Estimates for ideal, clean interfaces

## α-Cr2O3(0001) covered by L12 CuAu3(111)
surrogate r²SCAN+rVV10 results
remark: this method failed a lab check: work of separation
work of separation: 1.4 J/m²

## Pm-3m LuMg(100) on P63mc InN(10-10)
surrogate r²SCAN+rVV10 results
remark: this method failed a lab check: work of separation
work of separation: 4.1 J/m²